According to ML-r²SCAN, ruthenium in tantalum at 400 K has a free energy of solute segregation to grain boundaries of -0.47 eV.